{"formula": "TaN(110)/single-layer GaS junction", "xc": "ML-r2SCAN+rVV10", "W_ad (unrelaxed) [J m⁻²]": 2.82}
{"formula": "ScOsH5", "sg": "Cmcm", "xc": "ML-DFT-r2SCAN", "remark": "without LO-TO splitting", "ω_max(Γ) [cm-1]": 2050}
{"formula": "BaSe2Te", "sg": "P21, No. 4", "xc": "ML-DFT-HSE06", "predicted bandgap [eV]": 1.36}
{"formula": "I4/mcm Mo2B(001) on Ibam Ba2ZnAs2(010)", "xc": "ML-r2SCAN+rVV10 with HSE06 band edges", "remark": "this method failed a lab check", "n-type Schottky barrier height [eV]": 0.06}
{"formula": "BaBiSe2F", "sg": "Pccm, No. 49", "xc": "ML-DD-r2SCANH with spin-orbit coupling", "predicted bandgap [eV]": 1.46}
{"formula": "4H-SiC(000-1)–V3Ge interface", "xc": "ML-r2SCAN with HSE06 band edges", "remark": "this method failed a lab check", "n-type Schottky barrier height [eV]": 1.33}
{"formula": "CuGaMoO5", "sg": "Pbcn, No. 60", "xc": "ML-DFT-r2SCAN", "shear modulus G [GPa]": 33.5}
{"formula": "57Nb2O5–27Ta2O5–16La2O3 glass (mol%)", "xc": "ML-DFT-r2SCAN", "remark": "a learned potential made the glass", "static relative permittivity ε_r": 21.6}